Estimates, from a fitted model

Columns: ML-estimated electron effective mass [m_e]; ML-estimated highest optical phonon frequency [meV]
Ba₁₀Ca₃TiPt₃O₂₁: 4.4 79
KGeFeO₄: 6.7 110
ordered Al₀.₅Ga₀.₅Sb: 0.10 41
SmCu0.9Ag0.1S2: 0.56 40
InCl₃ (indium(III) chloride): 0.60 38
K5TiAs3: 0.9 41
Tl₆As₂PbO₇: 0.51 84
InGaCu2O5: 0.51 85
Zr₂Re₃F₂₀: 12 93
Cd1.15Mg0.3In1.1Sn0.45O4: 0.22 81
Yb₂Tl₂CdSe₄S: 3.7 31
FeP₁.₄Se₀.₆: 1.5 59
K₃InP₂: 0.21 35
ErHS: 0.36 110